Machine-learning estimates, not calculations

{"formula": "P63mc MoN(11-20) on P63mc ZnO(11-20)", "xc": "estimated r2SCAN+rVV10", "remark": "this method failed a lab check: work of separation", "work of separation W_sep [J m⁻²]": 2.4}
{"formula": "Sn (100)/Cd (0001) junction", "xc": "estimated r2SCAN+rVV10", "work of separation W_sep [J m⁻²]": 0.9}
{"formula": "Os (0001)/AuSn (10-11) junction", "xc": "estimated r2SCAN+rVV10", "work of separation W_sep [J m⁻²]": 3}
{"formula": "Ta(110) on LaScO3(010) (orthorhombic perovskite structure)", "xc": "estimated r2SCAN+rVV10", "remark": "this method failed a lab check: a work of adhesion's change between two substrates", "work of separation W_sep [J m⁻²]": 2}
{"formula": "Mo (110)/NbB2 (10-11) junction", "xc": "estimated r2SCAN+rVV10", "work of separation W_sep [J m⁻²]": 4.5}
{"formula": "bcc W (111)/InAs (111)A junction", "xc": "estimated r2SCAN+rVV10", "remark": "this method failed a lab check: work of separation", "work of separation W_sep [J m⁻²]": 2.9}
{"formula": "Pd (111)/hexagonal CdSe (10-10) junction", "xc": "estimated r2SCAN+rVV10", "remark": "this method failed a lab check: work of separation", "work of separation W_sep [J m⁻²]": 1.6}
{"formula": "F-43m InP(100) on R-3m LiRhO2(10-14)", "xc": "estimated r2SCAN+rVV10", "work of separation W_sep [J m⁻²]": 1.5}